Surrogate-model predictions

β-Ga2O3 (C2/m), Li_Ga substitutional defect and the Sc-on-Ga substitution on neighbouring sites
functional: ML-HSE06
binding energy (positive if they attract) (between neutral defects): 0.18 eV

rock-salt MgO, Mn at an interstitial site immediately neighbouring the H interstitial
functional: estimated HSE06
remark: shallow levels aren't counted
+5/+4 charge-state transition energy above the VBM: 0.46 eV

bulk 2H-WSe2, complex of Li substituting for W and a F interstitial
functional: ML-HSE06
binding energy for all-neutral constituents: 1.22 eV

wurtzite BeO, Pd on interstitial sites [+2]
functional: surrogate r2SCAN
migration energy: 1.53 eV

B3 AlAs, F_As-F_i pair
functional: surrogate HSE06
pair binding energy at total charge -1: 1.23 eV

monoclinic HfO2 (P21/c), single Cd atom replacing Hf and a single F interstitial side by side
functional: estimated HSE06
pair binding energy (Cd_Hf(0) + F_i(0) → Cd_Hf–F_i(0)): 1.12 eV

InGaZnO4 (P2/m), La_Ga-Zn_Ga pair, an ordered alloy
functional: estimated HSE06
association energy for La_Ga(0) + Zn_Ga(-1) → La_Ga–Zn_Ga(-1): 0.09 eV

rhombohedral perovskite LaAlO3, 1NN complex of the Si_O substitutional defect with interstitial Fe
functional: ML-estimated HSE06
binding energy (positive if they attract) (between neutral defects): 1.96 eV

HfSiO4 (I41/amd), Al on Si's site next to Ba on Hf's site
functional: estimated HSE06
remark: shallow levels aren't counted
+1/0 ionization level above the VBM: 0.4 eV

wurtzite AlN, interstitial Co next to interstitial N
functional: ML-HSE06
binding energy (positive if they attract) (Fermi level at the valence band's top): -1.32 eV

zinc-blende GaAs (F-43m), sulfur at an arsenic site beside hafnium in place of one gallium atom
functional: estimated HSE06
neutral-state association energy: 0.3 eV

bulk 2H-WS2, N_S-Y_W pair
functional: ML-HSE06
remark: shallow levels aren't counted
transition level above valence band (0/-1): 0.36 eV

bulk 2H-MoS2, Ga_Mo-V_S pair
functional: ML-estimated HSE06
remark: shallow levels aren't counted
transition level above valence band (-1/-2): 0.64 eV

bixbyite In2O3, complex of Ca at a site normally held by In and O at an interstitial site at nearest-neighbour separation
functional: ML-HSE06
remark: shallow levels aren't counted
ε(0/-1) − E_V: 1.66 eV

α-Al2O3 (R-3c), Sn_Al-H_i complex
functional: surrogate HSE06
fixed-charge binding energy (q = 0): 1.74 eV

h-BN (P63/mmc), 1NN complex of Ba on the B sublattice with one Sc atom in place of a host B atom
functional: surrogate HSE06
neutral-state association energy: 1.15 eV

ZrSiO4, Fe_int^+2, zircon-type
functional: ML-HSE06
migration energy: 0.49 eV

monoclinic ZrO2 (P21/c), interstitial Co immediately neighbouring a single Mg atom replacing Zr
functional: ML-estimated HSE06
binding energy (positive if they attract) (Mg_Zr(0) + Co_i(+3) → Mg_Zr–Co_i(+3)): 0.91 eV

GaP (F-43m), migration of interstitial Be, zinc-blende, charge +2
functional: surrogate HSE06
rate-limiting migration barrier: 0.84 eV

diamond cubic Si (Fd-3m), Ag on Si's site next to interstitial vanadium (V, which isn't a vacancy)
functional: surrogate hybrid DFT (HSE06)
E$_{b}$ (energy cost of separating the pair) for (Ag$_\text{Si}$–vanadium$_\text{i}$)$^{+2}$ formed from Ag$_\text{Si}^{0}$ + vanadium$_\text{i}^{+2}$: 1.06 eV

wurtzite GaN, Lu on Ga's site next to interstitial Ga
functional: ML-predicted HSE06
remark: shallow levels aren't counted
+3/+1 charge-state transition energy above the VBM: 2.31 eV

sinoite (Si2N2O), sulfur on the oxygen site beside magnesium on the silicon site
functional: ML-estimated HSE06
binding energy of the pair in charge state +2: 4.43 eV

4H-SiC, Ga on C's site next to interstitial Li
functional: estimated HSE06
remark: shallow levels aren't counted
transition level for +2/+1 relative to the VBM: 0.21 eV

quartz-type GeO2, single Y atom replacing Ge in the first coordination shell of Cd at a site normally held by Ge
functional: ML-HSE06
fixed-charge binding energy (q = +1): 1.99 eV

zinc-blende CdTe, complex of a Ba_Cd substitution and P in place of one Te atom
functional: ML-HSE06
Fermi-level-dependent binding energy at mid-gap: 0.35 eV

diamond, single N interstitial paired with F at a site normally held by C at nearest-neighbour distance
functional: ML-HSE06
pair binding energy (F_C(0) + N_i(0) → F_C–N_i(0)): 5.72 eV

fluorite CaF2, O on F's site next to interstitial N
functional: ML-HSE06
remark: shallow levels aren't counted
+1/0 level relative to the VBM: 3.5 eV

cuprite Cu2O, Au on interstitial sites with charge +1
functional: surrogate r2SCAN
migration enthalpy: 0.38 eV

ZB InP, Sn substituting for In in the first coordination shell of As substituting for In
functional: surrogate HSE06
binding energy for As_In(0) + Sn_In(+1) → As_In–Sn_In(+1): 0.14 eV

α-SnO (P4/nmm), one Li atom in place of a host Sn atom with the O interstitial as its nearest neighbour
functional: ML-HSE06
binding energy for E_F pinned at the valence band's top: 0.86 eV

rutile SnO2 (P42/mnm), nearest-neighbor pair of a Sc atom occupying a Sn site and Ag in place of one Sn atom
functional: ML-estimated HSE06
remark: shallow levels aren't counted
+1/0 ionization level above the VBM: 0.45 eV

C-type Sc2O3, interstitial Fe beside Ga at a Sc site
functional: ML-HSE06
remark: shallow levels aren't counted
transition level above valence band (-1/-2): 5.19 eV